Estimates, from a fitted model

Columns: ML-estimated Debye temperature [K]; ML-estimated bulk modulus B [GPa]; ML-estimated thermal conductivity [W/(m K)]; ML-estimated enthalpy of formation [eV/atom]
InSe2, 182, 32.2, 1.46, -0.47
Nb3P, 377, 209, 5.8, -0.69
Sc6 Si1 Te5, 273, 65, 5.5, -1.30
S1 Sb1 Ta1, 278, 115, 7.0, -0.67
TiCuIr, 349, 192, 24.0, -0.50
Ca2Cr3(PO)2, 415, 92, 3.78, -1.66
CaNd₀.₈Sm₀.₂Fe₂O₆, 503, 163, 3.22, -2.60
Ge2 Tc1, 464, 163, 9.0, -0.17
La0.87Ba0.13B6, 759, 170, 80, -0.53
Ga2CoS4 (Fd-3m), 311, 57, 3.35, -0.83
Cr₀.₅₃Ni₀.₄₇ (Fm-3m, #225), 505, 184, 36.9, 0.02
Ge2 Mn3 Te6, 156, 28.3, 1.60, -0.34
Ti0.85B0.15, 474, 125, 11.8, -0.25
VGaRh (Pnma), 358, 185, 6.2, -0.48
Ca1 Ir1 Pd4, 288, 158, 28.7, -0.31
Ga2 Pr1 Ru2, 256, 120, 14.0, -0.50
Nb₀.₉W₀.₁B₂ (P6/mmm, #191), 814, 302, 73, -0.69
Mg1 Nb1 S2, 450, 110, 5.6, -1.34
Ni24SnIr3, 402, 206, 38.7, -0.04
Ag(NiSe)2, 220, 80, 9.0, -0.26
Al1 Mn1 Rh2, 363, 190, 26.2, -0.72
Re7 V3, 343, 326, 14.9, -0.13
RuS1.536Se0.384, 500, 179, 13.4, -0.68
Co4 Fe2 Ge6 Mg1, 428, 149, 8.3, -0.21